Estimated by a model fitted to DFT

With estimated r²SCAN+rVV10, we obtain for Ni(001) on Nb-ended NbB2(0001) (aluminium diboride structure) (remark: this method has passed no lab check, and failed one on pairs that react) a W_sep of 5.38 J/m².
With estimated r²SCAN+rVV10, we obtain for Pm-3m TbZn(111) on R-3 MnTiO3(0001) (remark: this method failed a lab check: work of separation) a W_sep of 2.84 J/m².